Every entry in this file is a machine-learned estimate of what the listed functional would return, not a calculated or measured result. Some random noise has been added.

Density functional theory with surrogate r2SCAN puts the segregation energy per atom (most stable interface position minus a position inside the semiconductor) for one Cl atom in an interstitial position at the interface between W and SiGe(110) (remark: an idealized interface) at -2.2 eV.
For substitutional Be on the Ge site at the junction of Hf2Au and Ge(110) (remark: an idealized interface), the bulk-to-interface segregation energy expected from surrogate r2SCAN is about -0.8 eV.
Here the segregation energy (minimum dopant energy over interface sites minus its energy within the semiconductor) for substitutional Se on the Si site at the plane of contact between Hf2Cu and Si(001) (remark: an idealized interface) is given by surrogate r2SCAN as about -3.20 eV.
Evaluating the dopant segregation energy (positive if the dopant prefers the semiconductor interior to every interface site) for an interface between Ti and Si(110) containing substitutional Ge (remark: an idealized interface) with surrogate r2SCAN gives about 0.13 eV.
In this work, the segregation energy (final minus initial energy as the dopant leaves the semiconductor interior for the best interface site) for Na (bcc) on Si(110) with a single P atom replacing Si at the interface (remark: an idealized interface) at the surrogate r2SCAN level is -1.4 eV.
The surrogate r2SCAN segregation energy (best interface site versus semiconductor bulk, negative values favour pile-up) for the H_i defect at the interface of Co (hcp) on Si(001) (remark: an idealized interface) is about -0.88 eV.
With surrogate r2SCAN, the interfacial segregation energy (energy at the preferred interface site, taking the semiconductor interior as zero) for the CoSi/Si(111) interface with Nb at an interstitial site (remark: an idealized interface) is -2.1 eV.
For a single Mn interstitial at the Si(110) face beneath a layer of Lu (remark: an idealized interface), the segregation energy (minimum dopant energy over interface sites minus its energy within the semiconductor) at the surrogate r2SCAN level of theory is -2.59 eV.
With surrogate r2SCAN, the interface segregation energy (lowest-energy interface site minus semiconductor bulk site) for a single Bi atom replacing Si in the interfacial region of Zr2Cu/Si(001) (remark: an idealized interface) is -1.2 eV.
The segregation energy (final minus initial energy as the dopant leaves the semiconductor interior for the best interface site) obtained with surrogate r2SCAN for Ga substituting for Si where ZrIr3 meets Si(111) (remark: an idealized interface) is -0.7 eV.
Surrogate r2SCAN puts the interface segregation energy for N on a host lattice site at the interface that Si(001) forms with amorphous Ga2O3 (remark: an idealized interface; a learned potential made the glass) at -1.66 eV.
